Surrogate-model predictions

N migration by the interstitial mechanism in SiO2 (P3221) (α-quartz, charge +3) was studied in estimated hybrid DFT (HSE06), where its migration barrier equals 1.31 eV. Ru migration by the interstitial mechanism in SiC (P63mc) (4H, charge +1) was studied in estimated hybrid DFT (HSE06), where its migration barrier equals 2.4 eV. Be on Hf's site next to W on Hf's site in monoclinic HfO2 (P21/c) was studied in surrogate hybrid DFT (HSE06), where its binding energy (positive means attraction) for Fermi energy at the conduction band edge equals -0.52 eV. Within ML-predicted hybrid DFT (HSE06), the Se-H pair (Se_O–H_i) in theta-Al2O3 (C2/m, no. 12) is found to have a binding energy (positive means attraction) for (Se_O-H_i)^+ from Se_O^0 + H_i^+ of 0.32 eV. The Sn-Y pair (SnAl–YAl) in wurtzite AlN was studied in ML-estimated hybrid DFT (HSE06), where its binding energy (positive means attraction) for Fermi energy at the valence band edge equals -0.13 eV. The Fe-I pair (FeB–IN) in cubic BN was studied in surrogate hybrid DFT (HSE06) (remark: shallow levels aren't counted), where its acceptor level (0/-) above E_v equals 5.46 eV. As on Zr's site next to a vacancy of Zr in HfZrO4 (Pc) (an ordered alloy) was studied in ML-hybrid DFT (HSE06) (remark: shallow levels aren't counted), where its transition level (3-/5-) above E_v equals 4.07 eV. Hf on In's site next to Nb on Ga's site in InGaZnO4 (P2/m) (an ordered alloy) was studied in ML-predicted hybrid DFT (HSE06), where its binding energy (positive means attraction) for neutral defects equals -0.32 eV.